Surrogate-model predictions

Task: estimate the ML-estimated r2SCAN+rVV10 result for Cmcm Sr2Ta2O7(010) on I-42d MgSiAs2(101).
Answer: work of separation 0.7 J/m²

Q: What does ML-estimated r2SCAN+rVV10 give for WO3(001) on a Si3Ge(112) [diamond structure (110)] substrate?
A: The work of separation is 1.5 J/m².